Ca4Ir9Zn5 in R-3m by ML-DFT (r2SCAN) → interband ε2 averaged over 800–2500 nm 53
Pd6Sn3V2 in P-62m by ML-DFT (r2SCAN) → interband ε2 averaged over 800–2500 nm 42
lanthanum dodecaboride (LaB12) in Fm-3m by ML-DFT (r2SCAN) → interband ε2 averaged over 800–2500 nm 5
PdAu8Ga2 in Immm by ML-DFT (r2SCAN) → interband ε2 averaged over 800–2500 nm 40
As8Bi8Pt21Rh3 in P3m1 by ML-DFT (r2SCAN) → interband ε2 averaged over 800–2500 nm 50
Ru3Si3V2 in Pm by ML-DFT (r2SCAN) → interband ε2 averaged over 800–2500 nm 30
Ti3Nb3Si4 in Amm2 by ML-DFT (r2SCAN) → interband ε2 averaged over 800–2500 nm 39
Co4Mn in R-3m by ML-DFT (r2SCAN) → interband ε2 averaged over 800–2500 nm 25
Hf2SiTa in Cmcm by ML-DFT (r2SCAN) → interband ε2 averaged over 800–2500 nm 33
C2OTa3Ti6 in C2/m by ML-DFT (r2SCAN) → interband ε2 averaged over 800–2500 nm 37
Al2Sc13 in P-1 by ML-DFT (r2SCAN) → interband ε2 averaged over 800–2500 nm 39
Sr2ZrIr4Si3 in P-4m2 by ML-DFT (r2SCAN) → interband ε2 averaged over 800–2500 nm 25
CNi2Zn in P4/mmm by ML-DFT (r2SCAN) → interband ε2 averaged over 800–2500 nm 30
BiGa2Zn in P4/mmm by ML-DFT (r2SCAN) → interband ε2 averaged over 800–2500 nm 77
MoNb2Pd2W4 in P4mm by ML-DFT (r2SCAN) → interband ε2 averaged over 800–2500 nm 50
Al16Ba3Pd3Ti2 in P4/nmm by ML-DFT (r2SCAN) → interband ε2 averaged over 800–2500 nm 36